Estimates for ideal, clean interfaces

When InPS₄(100) covered by Cu₃Sn(100) is calculated with ML-r2SCAN+rVV10 (remark: this method failed a lab check: work of separation), the work of separation is 0.73 J/m².
We ran ML-r2SCAN+rVV10 on TbMg(100) covered by Cu(111) and found that its work of separation is 2.69 J/m².
We ran ML-r2SCAN+rVV10 on cubic HfO₂(110) covered by CaPtO₃(110) and found that its work of separation is 2.64 J/m².
When Ir₂Si(010) covered by Sb(0001) is calculated with ML-r2SCAN+rVV10, the work of separation is 1.63 J/m².